Surrogate-model predictions

## Y3Ge4(001)/BaF2(111) interface
ML-r2SCAN+rVV10 results
remark: this method failed a lab check: work of separation
ideal work of separation (W_sep): 1.01 J m-2